However they are worded, all statements below give machine-learned estimates of the named method's results, not calculations or measurements. Some random noise has been added.

Surrogate hybrid DFT (HSE06) predicts the pairing energy (neutral defects, positive = bound) for O in an interstitial position paired with As substituting for B in hexagonal boron nitride to be 4.15 eV.
As for Bi(0001) in contact with Ta-terminated Ta$_2$AlC(0001) (211 MAX structure) across an interface containing O at a coverage of 1.43 ML (remark: this method has passed no lab check, and failed one on pairs that react), the work of separation after relaxation with surrogate r2SCAN+rVV10 comes out at 0.6 J m⁻².
With the surrogate hybrid DFT (HSE06) functional, the complex binding energy (neutral pair from neutral constituents, energy cost of separating the pair) for a vanadium-for-La substitution adjacent to interstitial F in A-lanthanum oxide works out to 4.5 eV.
With surrogate DFT (r2SCAN), the best-site segregation energy (interface minus semiconductor interior) for the Rh$_2$Ge/Si(001) heterointerface hosting substitutional B on the Si site (remark: an idealized interface) is -0.39 eV.
